Estimates for ideal, clean interfaces

Compound & Theory & Remark & Interfacial work of separation [J m⁻²] \\
\hline
YIr$_2$ (100)/dysprosium chloride (001) interface & ML-r2SCAN+rVV10 & this method failed a lab check: work of separation & 1.19 \\
Ba$_2$ZnSb$_2$ (110)/copper gallium diselenide (101) interface & ML-r2SCAN+rVV10 & - & 0.78 \\
P42/mnm SnO2(100) on Fm-3m CaSe(100) & ML-r2SCAN+rVV10 & - & 0.55 \\
platinum manganese (110)/indium tantalate (11-1) interface & ML-r2SCAN+rVV10 & this method failed a lab check: work of separation & 1.47 \\
aluminum (111) coating on calcium tungstate (112) & ML-r2SCAN+rVV10 & this method failed a lab check: a work of adhesion's change between two substrates & 0.65 \\
potassium fluoride (100)/GST124 (0001) interface & ML-r2SCAN+rVV10 & - & 0.22 \\
FeNi$_3$ (110)/tetragonal zirconia (001) interface & ML-r2SCAN+rVV10 & this method failed a lab check: work of separation & 1.81 \\
barium (110) coating on calcium oxide (110) & ML-r2SCAN+rVV10 & this method failed a lab check: a work of adhesion's change between two substrates & 1.11 \\
CuAu (101)/MgAs$_4$ (100) interface & ML-r2SCAN+rVV10 & this method failed a lab check: work of separation & 1.18 \\
palladium (111)/Ru$_5$Si$_3$ (100) interface & ML-r2SCAN+rVV10 & - & 4.21 \\
titanium trialuminide (001)/mercuric fluoride (110) interface & ML-r2SCAN+rVV10 & this method failed a lab check: work of separation & 3.9 \\
tantalum nitride (10-10) [P-6m2]/Ag$_2$BaS$_2$ (0001) interface & ML-r2SCAN+rVV10 & this method failed a lab check: work of separation & 0.71 \\
zirconium digermanide (001)/V$_2$GaC (0001) interface & ML-r2SCAN+rVV10 & - & 3.94 \\
P-62m Pt2Ge(10-10) on P4/mbm Ta3B2(100) & ML-r2SCAN+rVV10 & - & 4.36 \\
AlB2-type yttrium disilicide (10-11)/platinum (111) interface & ML-r2SCAN+rVV10 & - & 3.77 \\
YGe$_3$ (001)/cobalt monoboride (001) interface & ML-r2SCAN+rVV10 & - & 3.03 \\
ruthenium (0001) coating on disilicon dinitride oxide (010) & ML-r2SCAN+rVV10 & this method failed its lab check & 2.55 \\
tantalum diboride (10-12)/tantalum hemicarbide (0001) interface & ML-r2SCAN+rVV10 & - & 4.91 \\
chromium aluminum carbide (0001)/AuSn (10-11) interface & ML-r2SCAN+rVV10 & - & 3.1 \\
Fm-3m Ag(100) on P4/mbm Ta3B2(100) & ML-r2SCAN+rVV10 & - & 2.73 \\
YRh$_2$ (100)/chromium antimonide (10-10) interface & ML-r2SCAN+rVV10 & - & 2.86 \\
I4/mmm Sr3Ti2O7(001) on R-3m CdCN2(01-12) & ML-r2SCAN+rVV10 & - & 0.58 \\
magnesium diboride (10-11)/ZrNi$_3$ (10-10) interface & ML-r2SCAN+rVV10 & - & 3.84 \\
P6/mmm TaB2(0001) on P63/mmc BN(0001) & ML-r2SCAN+rVV10 & this method failed a lab check: work of separation & 0.51 \\
dimolybdenum carbide (010)/hafnium ditelluride (0001) interface & ML-r2SCAN+rVV10 & - & 1.47 \\
cubic zirconia (110)/tin selenide (111) [Cmcm] interface & ML-r2SCAN+rVV10 & - & 0.75 \\
sodium (100)/Pm (0001) interface & ML-r2SCAN+rVV10 & - & 0.82 \\
Pm-3n W(110) on I-42d AgGaTe2(110) & ML-r2SCAN+rVV10 & this method failed a lab check: work of separation & 2.37 \\
trigonal silica (01-11)/sodium phosphide (0001) interface & ML-r2SCAN+rVV10 & - & 1.31 \\
BiGaO$_3$ (100)/scandium tantalate (010) interface & ML-r2SCAN+rVV10 & - & 1.51 \\
I41md TaAs(101) on P-6m2 GaSe(0001) & ML-r2SCAN+rVV10 & this method failed a lab check: work of separation & 0.25 \\
TmTl (111)/cadmium bromide (0001) interface & ML-r2SCAN+rVV10 & this method failed a lab check: work of separation & 0.95 \\